Estimated by a model fitted to DFT

crystal; symmetry; case; theory; remark; result
hexagonal La2O3; -; Al on La's site next to S on O's site; surrogate HSE06; shallow levels aren't counted; transition level above valence band (+4/+2) 1.77 eV
α-quartz SiO2; -; nearest-neighbour configuration of the B-on-Si substitution and one Na atom in place of a host Si atom; ML-HSE06; shallow levels aren't counted; transition level above valence band (-3/-4) 5.38 eV
wurtzite GaN; -; Mg on the Ga site next to Ni replacing a Ga atom; ML-estimated HSE06; shallow levels aren't counted; 0/-1 level, VBM-referenced 0.6 eV
bixbyite Y2O3; -; first-neighbour pair formed by substitutional Zr on the Y site and an extra Mn atom between lattice sites; ML-predicted HSE06; shallow levels aren't counted; energy of the -1/-2 transition above the valence band top 5.55 eV
crystalline InGaZnO4, with Ga and Zn ordered in rows; -; Si occupying one Zn site and Zr on the Zn sublattice on neighbouring sites; estimated HSE06; shallow levels aren't counted; transition level above valence band (+4/+2) 2.84 eV
monoclinic ZrO2; -; B substituting for Zr and a single Cl atom replacing O side by side; ML-estimated HSE06; shallow levels aren't counted; 0/-1 level, VBM-referenced 4.92 eV
beta-Ga2O3; C2/m; vacant oxygen site beside a W_Ga substitution; ML-predicted HSE06; shallow levels aren't counted; ε(+1/0) referenced to the valence band edge 3.37 eV
polar orthorhombic HfO2; -; nearest-neighbour pair of a single Ca atom replacing Hf and Lu at a site normally held by Hf; surrogate HSE06; shallow levels aren't counted; position of the -1/-3 level above the VBM 1.45 eV
wurtzite AlN; -; complex of As replacing an Al atom and a Li_i interstitial; ML-estimated HSE06; shallow levels aren't counted; energy of the +3/+1 transition above the valence band top 2.36 eV
α-Al2O3; -; I on O's site next to La on Al's site; ML-predicted HSE06; shallow levels aren't counted; transition level above valence band (+2/+1) 1.03 eV
rock-salt MgO; -; nearest-neighbor pair of a Se atom occupying an O site and Cu at a Mg site; estimated HSE06; shallow levels aren't counted; 0/-1 level, VBM-referenced 3.72 eV
beta-SiC; -; complex of Al replacing a C atom and a B atom occupying a C site; ML-estimated HSE06; shallow levels aren't counted; transition level above valence band (0/-1) 1.51 eV